crystal & functional & remark & E_c − E_F at the interface [eV] \\
\hline
rhodium (111) [Fm-3m]/potassium antimonide (0001) [P6_3/mmc] interface & ML-r2SCAN+rVV10 with HSE06 band edges & this method failed a lab check & -0.21 \\